Approximate values: calculated results with some random noise added.

Method: approximate DFT-HSE06; property: transition level ε(0/1−) measured down from the CBM; structure: a N vacancy in zinc-blende boron nitride (remark: v_N can rearrange into a lower defect); value: about 1.17 eV.
Result for Ge on Ga's site next to interstitial H in β-Ga2O3 (C2/m), approximate DFT-HSE06 level, E_bind for neutral pair from neutral constituents (isolated defects minus complex): 0.34 eV.
Using approximate DFT-HSE06, we find that the E_bind for Ga_Si^1- + vanadium_Si^0 -> (Ga_Si-vanadium_Si)^1- (isolated defects minus complex) for Ga on Si's site next to vanadium (V, which isn't a vacancy) on Si's site in 4H-SiC (P63mc) is 0.20 eV.
Density functional theory with approximate r2SCAN (Ansatz, on VASP's structure) puts the bulk-to-site segregation energy for a-Ti0.62Si0.38/Si contact sample #1 with Si-site C in the film (site #7, neighbors 7 × Ti, 2 × Si) at 0.07 eV.
We report the approximate DFT-r2SCAN segregation energy relative to bulk silicon for indium substituted for germanium or silicon at the interface of Ge grown on Si(110) (0.8 × 10¹⁴ atoms per square centimeter) as -0.42 eV.
Modelling Sn for Si in plane 4 (site 1, with 4 Si as neighbours) at a contact of amorphous Mo0.33Si0.67 on Si, sample 2 with approximate HSE06+SOC, one finds that the bulk-to-site segregation energy is about 0.0 eV.
The approximate DFT-r2SCAN prediction for the metastable transition level ε(0/1−) measured from the VBM of a substitutional As impurity at the Ge site in rutile germanium dioxide (P4_2/mnm) is 2.25 eV.
Note on diffusion of interstitial Sn in β-gallium oxide (q = +4) (remark: r2SCAN's barrier changed by +0.36 eV from the smaller supercell to the larger, so it may not be converged in the cell's size; In r2SCAN a form with the displaced host atom further from the guest, or the host further rearranged, lies up to 0.5 eV below the lowest compact form): migration energy barrier along the [0 0 1] direction with approximate DFT-r2SCAN is about 1.16 eV.
This section concerns Mg in place of Ge or Si at the interface of Ge on Si(001) (0.84×10¹⁴ per cm²), whose segregation energy relative to bulk silicon in approximate DFT-r2SCAN is -1.03 eV.
The approximate DFT-HSE06 value of the energy at the Al site in bulk AlN relative to the main interface site for zinc sitting on aluminum or gallium sites where the AlN layer meets the underlying GaN(0001) (2.85 × 10¹⁴ atoms per square centimeter) is 0.23 eV.
